Neural-network predictions for real and hypothetical materials (not first-principles results)

[ML-HSE06+SOC] Si0.0625Ge0.9375/Si0.3125Ge0.6875 on GaAs(001) (remark: this method failed a lab check): conduction band offset of Si0.3125Ge0.6875 with respect to Si0.0625Ge0.9375 = -0.10 eV
[ML-r2SCAN+rVV10 with HSE06 band edges] W(110) on Sr-ended SrSnO3(010) (orthorhombic perovskite structure): Schottky barrier height for electrons = -0.17 eV
[ML-r²SCAN] GaTi on amorphous HfO2 (remark: a learned potential made the glass): unrelaxed interfacial separation energy per unit area = 2.26 J m⁻²
[ML-r2SCANh] LiAu7Ga8O16 [Cm]: enthalpy of formation = -1.40 eV/atom
[ML-r2SCAN+rVV10] CoGa4 [R-3m]: bulk elastic modulus = 93 GPa
[ML-r²SCAN] NiTa2O6 [Pbcn], V_O⁰, oxygen chemical potential at its upper limit: ΔEf = 5.92 eV
[ML-r2SCAN+rVV10] C18H12As6O4Mg [C2]: valence-band hole effective mass = 5.8 mₑ
[ML-r²SCAN] ZnY3 [Pm-3m]: ωp = 2.73 eV
[ML-HSE06] LuMg2O2(BO3) [Pbam]: predicted VBM–CBM gap = 6.11 eV
[ML-r2SCAN+rVV10] glassy silicon-arsenic-antimony-selenium (16 at.% Si, 21 at.% As, 16 at.% Sb and 47 at.% Se) (remark: a learned potential made the glass): energy of formation ΔEf = -0.19 eV/atom
[ML-HSE06+SOC] junction between In0.25Al0.75P0.4375Sb0.5625 and Zn0.3125Cd0.6875S0.4375Se0.5625 on InP(110) (remark: this method failed a lab check): conduction band offset of Zn0.3125Cd0.6875S0.4375Se0.5625 with respect to In0.25Al0.75P0.4375Sb0.5625 = -0.78 eV
[ML-r²SCAN] Ga [I4/mmm], Se as a dilute alloying solute: solution energy referenced to the solute's elemental chemical potential = 0.47 eV